Machine-learning estimates, not calculations

the cubic HoTl(111)/hexagonal Pt2B(0001) interface was studied in ML-r2SCAN+rVV10, where its W_sep equals 3.3 J/m².
Within ML-r2SCAN+rVV10, Ag(111) on Ni2B(101) (CuAl2 structure) (remark: this method has passed no lab check, and failed one on pairs that react) is found to have a W_sep of 2.82 J/m².
the rhombohedral bismuth(0001)/hexagonal tantalum diboride (0001) interface was studied in ML-r2SCAN+rVV10, where its W_sep equals 1.45 J/m².
Within ML-r2SCAN+rVV10, the orthorhombic nickel diantimonide (010)/trigonal BaMg2As2(0001) interface (remark: this method failed a lab check: work of separation) is found to have a W_sep of 0.82 J/m².
I4/mmm Rb2HgO2(101) on Fm-3m KBr(110) was studied in ML-r2SCAN+rVV10, where its W_sep equals 0.34 J/m².
the cubic copper(111)/cubic tetrairon nitride (110) interface was studied in ML-r2SCAN+rVV10, where its W_sep equals 3.19 J/m².
Within ML-r2SCAN+rVV10, the tetragonal tin monoxide (001)/tetragonal barium molybdate (112) interface is found to have a W_sep of 0.4 J/m².
Within ML-r2SCAN+rVV10, the potassium(110)/YLF(112) interface (remark: this method failed a lab check: a work of adhesion's change between two substrates) is found to have a W_sep of 0.41 J/m².
Within ML-r2SCAN+rVV10, the trigonal Ti6O(0001)/orthorhombic copper germanide (100) interface is found to have a W_sep of 3.84 J/m².
the cubic zirconium carbide (100)/tetragonal Sr3Ti2O7(001) interface was studied in ML-r2SCAN+rVV10 (remark: this method failed a lab check: work of separation), where its W_sep equals 0.82 J/m².
Within ML-r2SCAN+rVV10, Fd-3m SrPd2(111) on P63/mmc Hf(0001) is found to have a W_sep of 2.67 J/m².
Within ML-r2SCAN+rVV10, the orthorhombic Gd3NbO7(010)/orthorhombic La3TaO7(100) interface is found to have a W_sep of 0.99 J/m².